Output of a DFT surrogate for real and hypothetical materials:

crystal, symmetry, case, theory, remark, result
orthorhombic Be₁₅SnB₂C₆, Pmmn, (108) surface plane, ML-r2SCAN meta-GGA, -, surface energy 1.35 J/m2
tetragonal MgPdSe₂, P4₂/mmc, (114) surface plane, ML-r2SCAN meta-GGA, -, surface energy 0.60 J/m2
1L-HfSe₂/Bi (011̄2), -, -, ML-r2SCAN+rVV10 with HSE06 band edges, this method failed a lab check, electron barrier 0.22 eV
cubic ZnMn₃O₄, P4̄3m, -, ML-PBEsol+U, -, electronic permittivity 4.75